Properties predicted by machine learning for materials that may not exist (not simulated directly):

- intermetallic LaYNb4Cu3 (space group P4/nmm): ML-DFT (r2SCAN) phonon-limited resistivity at 300 K 52 μΩ cm
- TiGeTe (space group P4/nmm): ML-DFT (r2SCAN) phonon-limited resistivity at 300 K 27.2 μΩ cm
- intermetallic InFe5Ir2 (space group I4/mcm): ML-DFT (r2SCAN) phonon-limited resistivity at 300 K 41.4 μΩ cm
- intermetallic TiCu3 (space group Pm-3m): ML-DFT (PBEsol) phonon-limited resistivity at 300 K 23.4 μΩ cm
- hafnium copper iridium nitride (Hf2CuIrN2) (space group Pmmm): ML-PBEsol + spin-orbit coupling phonon-limited resistivity at 300 K 23.9 μΩ cm
- intermetallic CuSn (space group P4/mmm): ML-DFT (r2SCAN) phonon-limited resistivity at 300 K 7.4 μΩ cm
- Sc2NS (space group R-3m): ML-DFT (r2SCAN) phonon-limited resistivity at 300 K 23.2 μΩ cm
- Bi4Sc21Te5As12 (space group Immm): ML-DFT (r2SCAN) phonon-limited resistivity at 300 K 41.4 μΩ cm
- intermetallic Ni4Ru3W (space group I4/m): ML-DFT (PBEsol) phonon-limited resistivity at 300 K 32.9 μΩ cm
- hafnium tantalum germanide (HfTa2Ge4) (space group P4mm): ML-DFT (r2SCAN) phonon-limited resistivity at 300 K 36.3 μΩ cm
- intermetallic Sr3Ca5La10Mg12 (space group P4/mmm): ML-DFT (r2SCAN) phonon-limited resistivity at 300 K 99 μΩ cm
- intermetallic Li3Er (space group Fm-3m): ML-PBEsol + spin-orbit coupling phonon-limited resistivity at 300 K 37.7 μΩ cm